Formula  Symmetry  Functional  Largest sphere-integrated spin magnetisation [Bohr magnetons]
Hf4Co2In4Ge  P2/m, no. 10  ML-DFT-r2SCAN  1.02